formula  symmetry  method  static k value
BeI2  Pna21  ML-r²SCAN  5.20